formula & symmetry & functional & remark & result \\
\hline
Pnma Cr3C2(001) on F-43m GaP(110) & - & ML-r2SCAN+rVV10 with HSE06 band edges & this method failed a lab check & p-type barrier height 1.2 eV \\
ScCaCrF6 & C2 & ML-r2SCAN+U and HSE06 & - & integrated intensity of the strongest infrared absorption band 572 km/mol \\
monoclinic RhAgSb$_6$ & C2/m & ML-r2SCAN+rVV10 & - & ħω_p (max) 3.0 eV \\
P3BrCl14 & I4/m & ML-r2SCAN+rVV10 shifted to the HSE06 gap & - & n$_c$(589 nm) 2.0 \\
tetragonal Ni$_4$Rh$_3$ & I4/mmm & ML-r2SCAN meta-GGA & - & reflectance at 650 nm 74 % \\
tetragonal HfTa$_2$Pd$_9$ & I4/mmm & ML-r2SCAN meta-GGA & - & estimated band gap including spin-orbit coupling 0.0 eV \\
Cs8K6Ca2HI17 & R-3m & ML-r2SCAN+rVV10 & - & hole density-of-states effective mass 7 m0 \\
Y2RhNi5 & Pbam & ML-r2SCAN meta-GGA & - & ħω_p,min 3.3 eV \\
orthorhombic Li$_2$Zn$_4$Cu$_2$Pt & Ima2 & ML-r2SCAN meta-GGA & - & E$_{coh}$ 2.8 eV/atom \\
tetragonal TaNbTeFe & P4mm & ML-r2SCAN meta-GGA & - & ε$_2$^inter(3 eV) 17 \\
rhombohedral RbLuS$_2$ & R-3m & ML-HSE06 hybrid DFT & - & crystallographic density D$_x$ 5.1 g/cm3 \\
rhombohedral TbZr$_3$Al$_8$ & R3m & ML-r2SCAN meta-GGA & - & transverse acoustic velocity 4.4 km/s \\